Approximate values from a learned model for possibly hypothetical materials (not first-principles results)

We ran ML-r2SCAN+rVV10 with HSE06 band edges on ML SnS contacted by ZrC(100) (remark: this method failed a lab check) and found that its n-SBH is 1.19 eV.
When Ca7Zn14Ga21Ge14B3 (space group No. 166) is calculated with ML-r2SCAN, the room-temperature resistivity is 49 μΩ·cm.
When the MgTe3O8(11-2) surface (space group No. 12) is calculated with ML-r2SCAN, the surface energy σ is 0.63 J m⁻².
We ran ML-r2SCAN on the CdSe(0001)–TiB2 interface and found that its γ_int is 1.50 J m⁻².
When the SiSn2Pt3O12(010) surface (space group No. 19) (from the bulk band edges) is calculated with ML-HSE06, the ionization potential is 8.55 eV.
We ran ML-r2SCAN on a-Si0.46Zr0.34Al0.2OxNy (N/(N+O) = 0.05) (remark: a learned potential made the glass) and found that its zero-frequency dielectric constant is 9.5.
When the TiTa4W4Sn(10-14) surface (space group No. 160) is calculated with ML-r2SCAN, the surface energy σ is 2.76 J m⁻².
We ran ML-r2SCAN+rVV10 on BaNiO3(10-10) on a CaTi2O4(001) substrate (remark: this method failed a lab check) and found that its W_sep is 2.33 J m⁻².
When the LaCu(150) surface (space group No. 63) is calculated with ML-r2SCAN, the work function φ is 2.77 eV.
When the NaLu(SO4)2(102) surface (space group No. 11) is calculated with ML-r2SCAN, the surface energy σ is 0.38 J m⁻².
When amorphous Y0.9Nb0.1O1.6 on Si is calculated with ML-r2SCAN with hybrid band edges (remark: a learned potential made the glass; this method failed a lab check), the Ec(Y0.9Nb0.1O1.6) - Ec(Si) is 1.48 eV.
When Y-site Mg in YAgSe2 (space group No. 19) is calculated with ML-HSE06 (remark: further charges may be stable), the acceptor ionization energy (0/-) is 0.02 eV.